Rough figures, taken from calculations and perturbed at random

{"compound": "ferroelectric orthorhombic HfO₂", "system": "F–H complex (F_O–Hᵢ)", "method": "approximate DFT-HSE06", "E_bind (F_O′ + Hᵢ′ -> (F_O–Hᵢ)′′, isolated defects minus complex) [eV]": 0.7}
{"compound": "corundum Al₂O₃", "system": "O-vacancy-assisted migration of O-site F, triply positive", "method": "approximate DFT-r2SCAN", "remark": "The guest and the vacancy have formal charges of one sign, so they may repel, and be kept together only by the definition", "3D migration energy barrier Em [eV]": 1.67}